Task: estimate the ML-HSE06 + spin-orbit coupling result for In0.3125Ga0.6875As0.75Sb0.25/In0.1875Al0.5625Ga0.25Sb on GaSb(001) (remark: this method failed a lab check).
Answer: VBM of In₀.₃₁₂₅Ga₀.₆₈₇₅As₀.₇₅Sb₀.₂₅ relative to In₀.₁₈₇₅Al₀.₅₆₂₅Ga₀.₂₅Sb -0.05 eV

Task: estimate the ML-HSE06 + spin-orbit coupling result for the MgS₁₋ₓSeₓ (x = 0.1875)–Al₀.₈₁₂₅Ga₀.₁₈₇₅P₀.₈₇₅Sb₀.₁₂₅ heterointerface on Si₀.₀₃₁₂₅Ge₀.₉₆₈₇₅(001) (remark: this method failed a lab check).
Answer: VBM of MgS₀.₈₁₂₅Se₀.₁₈₇₅ relative to Al₀.₈₁₂₅Ga₀.₁₈₇₅P₀.₈₇₅Sb₀.₁₂₅ -1.99 eV

Q: What does ML-HSE06 + spin-orbit coupling give for the MgS₁₋ₓSeₓ (x = 0.1875)–Si₁₋ₓGeₓ (x = 0.84375) heterointerface on Si₀.₇₈₁₂₅Ge₀.₂₁₈₇₅(001) (remark: this method failed a lab check)?
A: The VBM of MgS₀.₈₁₂₅Se₀.₁₈₇₅ relative to Si₀.₁₅₆₂₅Ge₀.₈₄₃₇₅ is -2.40 eV.

Task: estimate the ML-HSE06 + spin-orbit coupling result for InP/AlAs0.625Sb0.375 on InP(110) (remark: this method failed a lab check).
Answer: VBM of InP relative to AlAs₀.₆₂₅Sb₀.₃₇₅ -0.39 eV

Task: estimate the ML-HSE06 + spin-orbit coupling result for the InP–In₀.₂₅Al₀.₇₅As₀.₈₇₅Sb₀.₁₂₅ heterointerface on InP(110) (remark: this method failed a lab check).
Answer: VBM of InP relative to In₀.₂₅Al₀.₇₅As₀.₈₇₅Sb₀.₁₂₅ -0.29 eV

Q: What does ML-HSE06 + spin-orbit coupling give for the ZnₓCd₁₋ₓSe (x = 0.4375)–InₓGa₁₋ₓAs (x = 0.8125) heterointerface on InP(001) (remark: this method failed a lab check)?
A: The VBM of Zn₀.₄₃₇₅Cd₀.₅₆₂₅Se relative to In₀.₈₁₂₅Ga₀.₁₈₇₅As is -0.89 eV.

Q: What does ML-HSE06 + spin-orbit coupling give for the Si₁₋ₓGeₓ (x = 0.96875)–Si₁₋ₓSnₓ (x = 0.03125) heterointerface on Si₀.₃₇₅Ge₀.₆₂₅(001) (remark: this method failed a lab check)?
A: The VBM of Si₀.₀₃₁₂₅Ge₀.₉₆₈₇₅ relative to Si₀.₉₆₈₇₅Sn₀.₀₃₁₂₅ is 0.65 eV.

Task: estimate the ML-HSE06 + spin-orbit coupling result for the ZnₓCd₁₋ₓSe (x = 0.6875)–Al₀.₂₅Ga₀.₇₅As₀.₇₅Sb₀.₂₅ heterointerface on Ge(110) (remark: this method failed a lab check).
Answer: VBM of Zn₀.₆₈₇₅Cd₀.₃₁₂₅Se relative to Al₀.₂₅Ga₀.₇₅As₀.₇₅Sb₀.₂₅ -1.10 eV

Q: What does ML-HSE06 + spin-orbit coupling give for the AlₓGa₁₋ₓAs (x = 0.5)–InₓAl₁₋ₓP (x = 0.625) heterointerface on GaP(001) (remark: this method failed a lab check)?
A: The VBM of Al₀.₅Ga₀.₅As relative to In₀.₆₂₅Al₀.₃₇₅P is 0.37 eV.

Q: What does ML-HSE06 + spin-orbit coupling give for In0.0625Al0.9375P/GaAs on In0.3125Al0.6875As(110) (remark: this method failed a lab check)?
A: The VBM of In₀.₀₆₂₅Al₀.₉₃₇₅P relative to GaAs is -0.84 eV.

Q: What does ML-HSE06 + spin-orbit coupling give for the ZnSe–Si₁₋ₓSnₓ (x = 0.09375) heterointerface on InP(001) (remark: this method failed a lab check)?
A: The VBM of ZnSe relative to Si₀.₉₀₆₂₅Sn₀.₀₉₃₇₅ is -0.93 eV.

Q: What does ML-HSE06 + spin-orbit coupling give for Cd0.6875Mg0.3125Se/In0.5625Ga0.4375P on GaAs(001) (remark: this method failed a lab check)?
A: The VBM of Cd₀.₆₈₇₅Mg₀.₃₁₂₅Se relative to In₀.₅₆₂₅Ga₀.₄₃₇₅P is -0.42 eV.

Q: What does ML-HSE06 + spin-orbit coupling give for the InₓGa₁₋ₓAs (x = 0.25)–InAs₁₋ₓPₓ (x = 0.625) heterointerface on InP(001) (remark: this method failed a lab check)?
A: The VBM of In₀.₂₅Ga₀.₇₅As relative to InAs₀.₃₇₅P₀.₆₂₅ is 0.28 eV.

Task: estimate the ML-HSE06 + spin-orbit coupling result for the InₓAl₁₋ₓP (x = 0.3125)–GaAs heterointerface on AlAs₀.₈₇₅Sb₀.₁₂₅(001) (remark: this method failed a lab check).
Answer: VBM of In₀.₃₁₂₅Al₀.₆₈₇₅P relative to GaAs -0.77 eV

Task: estimate the ML-HSE06 + spin-orbit coupling result for the Si₁₋ₓGeₓ (x = 0.28125)–Ge heterointerface on Si₀.₈₇₅Sn₀.₁₂₅(110) (remark: this method failed a lab check).
Answer: VBM of Si₀.₇₁₈₇₅Ge₀.₂₈₁₂₅ relative to Ge -0.61 eV

Q: What does ML-HSE06 + spin-orbit coupling give for the AlAs₁₋ₓSbₓ (x = 0.25)–In₀.₁₂₅Al₀.₁₂₅Ga₀.₇₅As₀.₈₁₂₅Sb₀.₁₈₇₅ heterointerface on ZnS₀.₅Te₀.₅(001) (remark: this method failed a lab check)?
A: The VBM of AlAs₀.₇₅Sb₀.₂₅ relative to In₀.₁₂₅Al₀.₁₂₅Ga₀.₇₅As₀.₈₁₂₅Sb₀.₁₈₇₅ is -0.36 eV.

Task: estimate the ML-HSE06 + spin-orbit coupling result for InAs/MgSe0.75Te0.25 on In0.875Al0.125P(110) (remark: this method failed a lab check).
Answer: VBM of InAs relative to MgSe₀.₇₅Te₀.₂₅ 1.34 eV

Task: estimate the ML-HSE06 + spin-orbit coupling result for the Zn₀.₃₁₂₅Mg₀.₆₈₇₅S₀.₀₆₂₅Se₀.₉₃₇₅–HgₓZn₁₋ₓSe (x = 0.375) heterointerface on Zn₀.₁₂₅Cd₀.₈₇₅Se(001) (remark: this method failed a lab check).
Answer: VBM of Zn₀.₃₁₂₅Mg₀.₆₈₇₅S₀.₀₆₂₅Se₀.₉₃₇₅ relative to Hg₀.₃₇₅Zn₀.₆₂₅Se -0.77 eV

Q: What does ML-HSE06 + spin-orbit coupling give for Si0.15625Ge0.84375/GaAs0.625P0.375 on Si0.25Ge0.75(001) (remark: this method failed a lab check)?
A: The VBM of Si₀.₁₅₆₂₅Ge₀.₈₄₃₇₅ relative to GaAs₀.₆₂₅P₀.₃₇₅ is 0.57 eV.

Task: estimate the ML-HSE06 + spin-orbit coupling result for Hg0.25Zn0.75Se/In0.3125Ga0.6875As on ZnSe(001) (remark: this method failed a lab check).
Answer: VBM of Hg₀.₂₅Zn₀.₇₅Se relative to In₀.₃₁₂₅Ga₀.₆₈₇₅As -0.66 eV

Q: What does ML-HSE06 + spin-orbit coupling give for Al0.375Ga0.625P/Al0.375Ga0.625As0.4375P0.5625 on AlP(001) (remark: this method failed a lab check)?
A: The VBM of Al₀.₃₇₅Ga₀.₆₂₅P relative to Al₀.₃₇₅Ga₀.₆₂₅As₀.₄₃₇₅P₀.₅₆₂₅ is -0.33 eV.

Q: What does ML-HSE06 + spin-orbit coupling give for the Si₁₋ₓGeₓ (x = 0.21875)–AlP₁₋ₓSbₓ (x = 0.25) heterointerface on Si(001) (remark: this method failed a lab check)?
A: The VBM of Si₀.₇₈₁₂₅Ge₀.₂₁₈₇₅ relative to AlP₀.₇₅Sb₀.₂₅ is 0.03 eV.

Task: estimate the ML-HSE06 + spin-orbit coupling result for Si0.3125Ge0.65625Sn0.03125/Si on Si0.75Ge0.25(001) (remark: this method failed a lab check).
Answer: VBM of Si₀.₃₁₂₅Ge₀.₆₅₆₂₅Sn₀.₀₃₁₂₅ relative to Si 0.68 eV

Q: What does ML-HSE06 + spin-orbit coupling give for the GaN–MgₓZn₁₋ₓO (x = 0.3125) heterointerface on ZnO(101̄0) (remark: this method failed a lab check)?
A: The VBM of GaN relative to Mg₀.₃₁₂₅Zn₀.₆₈₇₅O is 0.27 eV.